According to ML-r2SCAN, the strontium calcium vanadium oxide SrCa2V2O8 (space group #166) has a hole mass of 2.62 m_e.
According to ML-r2SCAN, Zn3Zr2O7 (space group Cmcm) has a hole mass of 1.90 m_e.